Within ML-r2SCAN+rVV10, 2L-InHBr (remark: this method failed a lab check) is found to have a work of separation of 0.194 J/m².